formula & functional & unrelaxed interfacial cleavage energy [J m⁻²] \\
\hline
ML InSe contacted by Ag (100) & ML-r2SCAN+rVV10 & 0.6 \\
ML SnSe$_{2}$ contacted by TiC (100) & ML-r2SCAN+rVV10 & 0.6 \\
ML arsenene contacted by Pt (110) & ML-r2SCAN+rVV10 & 2.7 \\
ML InSe contacted by NiAl (110) & ML-r2SCAN+rVV10 & 0.4 \\
ML HfS$_{2}$ contacted by Ta (100) & ML-r2SCAN+rVV10 & 2.9 \\
ML MoSi$_{2}$N$_{4}$ contacted by TiN (100) & ML-r2SCAN+rVV10 & 0.5 \\
monolayer BiOCl on Pt(100) & ML-r2SCAN+rVV10 & 0.6 \\
ML PbI$_{2}$ contacted by Pt (100) & ML-r2SCAN+rVV10 & 1.5 \\